Machine-learning estimates, not calculations

ML-estimated HSE06 gives the P–F complex (P<sub>O</sub>–F<sub>i</sub>) in monoclinic HfO<sub>2</sub> (remark: shallow levels aren't counted) a transition level above valence band (+4/+2) of 2.13 eV.
estimated HSE06 gives In on Si's site next to Pd on Si's site in diamond cubic Si (Fd-3m) a binding energy (positive if they attract) (In_Si(-1) + Pd_Si(+1) → In_Si–Pd_Si(0)) of 0.99 eV.
ML-estimated HSE06 gives the B–B complex (B<sub>Ga</sub>–B<sub>Ga</sub>) in GaN a binding energy (positive if they attract) (Fermi level at mid-gap) of -0.05 eV.
ML-HSE06 gives the Li–Zn complex (Li<sub>i</sub>–Zn<sub>i</sub>) in ZnO (remark: shallow levels aren't counted) a transition level above valence band (+3/+1) of 2.28 eV.
ML-estimated HSE06 gives the Se–vacancy complex (Se<sub>O</sub>–V<sub>Ga</sub>) in beta-Ga<sub>2</sub>O<sub>3</sub> (remark: shallow levels aren't counted) a transition level above valence band (+5/+4) of 1.09 eV.
estimated HSE06 predicts that the Zr–Al complex (Zr<sub>Al</sub>–Al<sub>i</sub>) in AlN (remark: shallow levels aren't counted) has a transition level above valence band (-1/-2) of 5.45 eV.
ML-HSE06 gives the Mg–P complex (Mg<sub>Si</sub>–P<sub>Si</sub>) in 3C-SiC (#216) a binding energy (positive if they attract) (between neutral defects) of 2.27 eV.
ML-predicted HSE06 gives the In–Y complex (In<sub>Zr</sub>–Y<sub>Zr</sub>) in HfZrO<sub>4</sub> (#7) (ordered arrangement of the alloy atoms) a binding energy (positive if they attract) (Fermi level at the host's own trapped hole's level) of 0.75 eV.
ML-predicted HSE06 predicts that the Be–O complex (Be<sub>i</sub>–O<sub>i</sub>) in monoclinic ZrO<sub>2</sub> has a binding energy (positive if they attract) (Be_i(0) + O_i(-2) → Be_i–O_i(-2)) of 0.38 eV.
estimated HSE06 gives Mn hopping between interstitial positions in corundum Al<sub>2</sub>O<sub>3</sub> (q=+2) a migration barrier of 3.24 eV.
ML-predicted HSE06 gives Ta on B's site next to a vacancy of N in h-BN (P63/mmc) a binding energy (positive if they attract) (Ta_B(-1) + v_N(-1) → Ta_B–v_N(-2)) of 4.29 eV.
ML-estimated HSE06 predicts that the Ba–Cr complex (Ba<sub>Si</sub>–Cr<sub>i</sub>) in alpha-quartz SiO<sub>2</sub> (remark: shallow levels aren't counted) has a transition level above valence band (+1/0) of 2.8 eV.
ML-predicted HSE06 gives migration of the Sr<sub>C</sub>–V<sub>C</sub> pair in diamond-cubic C (q=0) a migration barrier of 9.56 eV.
surrogate HSE06 gives the Al–As complex (Al<sub>Mg</sub>–As<sub>Mg</sub>) in MgO a binding energy (positive if they attract) (Fermi level at the conduction band's bottom) of 1.33 eV.